Surrogate-model predictions for real and hypothetical materials (not calculations):

According to ML-r²SCAN, the Rh2P/InGaAs2(110) interface has an interface energy E_int of 0.89 J m⁻².